Wherever a method is named below, the value is a machine-learned estimate of what it would give, not a calculation or measurement. Some random noise has been added.

The value we adopt for the ML-HSE06 defect binding energy (pair and separate parts all uncharged, positive means bound) of Br on a host lattice site as a nearest neighbour of interstitial Pd in Si (Fd-3m) is 1.76 eV.
The ML-HSE06 data give the binding energy for SiGe (F-43m) containing Ba substituting for Si and a single Ag interstitial as nearest neighbours (remark: all defects neutral) as 2.5 eV.
The ML-HSE06 value of the neutral-state binding energy for bixbyite Y2O3 with P on the O sublattice sitting right next to S at an interstitial site is 2.5 eV.
This section concerns a single Cr interstitial paired with the Ag interstitial at nearest-neighbour distance in Si, whose binding energy (drop in energy from two distant neutral defects to one neutral pair) in ML-HSE06 is 0.5 eV.
ML-HSE06 predicts the pair binding energy (energy of the isolated neutral defects minus that of the neutral pair) for an extra Ti atom between lattice sites and a single Li interstitial in adjacent positions in the diamond lattice to be about 3.2 eV.
The ML-HSE06 functional places the binding energy (separated minus paired, all defects neutral) for an interstitial W atom paired with the O monovacancy at nearest-neighbour distance in rutile GeO2 at about 3.4 eV.
The ML-r2SCAN value of the interfacial dopant segregation energy for an interstitial Pt atom at the plane of contact between AuCu3 and Si(001) (remark: an idealized interface) is about -1.4 eV.
[ML-r2SCAN] The interfacial work of separation (both surfaces relaxed, impurity retained by the one that binds it more strongly) for an overlayer of Ag(001) on Mo2C(111) (ζ-Fe2N structure) with 5.1e14 atoms/cm² of Cl at the buried interface (remark: not checked against measurements) is 0.24 J/m2.
ML-r2SCAN+rVV10 | the NiAl(110)/Y-ended aluminium diboride-type YB2(11-21) interface with 13.2 Cl atoms per square nanometre (remark: this method has passed no lab check, and failed one on pairs that react) | relaxed work of separation (cost per unit area of detaching the film, with the impurity on the more favourable face) | 0.5 J/m2
Checked the ML-HSE06 binding energy (energy released when two neutral defects form a neutral pair) for the 1NN complex of the Na_i defect with an extra vanadium atom between lattice sites in silicon and got about 1.01 eV.
ML-HSE06 pair binding energy (energy of the isolated neutral defects minus that of the neutral pair) for one H atom in place of a host P atom and the Bi-on-P substitution on neighbouring sites in zinc-blende GaP: 0.26 eV.
We consider the S-on-Si substitution in the interfacial region of NiP3 (relaxed from COD 1526484)/Si(110) (remark: an idealized interface), for which the ML-r2SCAN segregation energy (final minus initial energy as the dopant leaves the semiconductor interior for the best interface site) is about -2.0 eV.
Estimated work of separation after relaxation for the Rh(001)/Ti2N(111) (anti-rutile structure) stack with an amount of S equivalent to 0.22 ML between the layers (remark: not checked against measurements) (ML-r2SCAN): 2.3 J/m².
